Machine-learning estimates, not calculations

[ML-HSE06] monoclinic HfO2, first-neighbour pair formed by W occupying one Hf site and an interstitial Na atom (remark: shallow levels aren't counted): +1/0 thermodynamic level below the CBM = 1.17 eV
[ML-estimated HSE06] 4H-SiC, complex of an As_C substitution and a P_Si substitution: pair binding energy (As_C(+1) + P_Si(+1) + 2 e⁻ → As_C–P_Si(0)) = 0.77 eV
[ML-HSE06] β-Si3N4 (space group P63/m), Mg on the Si sublattice and a single Mn atom replacing Si on neighbouring sites: equilibrium binding energy at mid-gap = -0.43 eV
[surrogate HSE06] ZrO2, mobile interstitial Co [0], monoclinic: migration enthalpy = 2.04 eV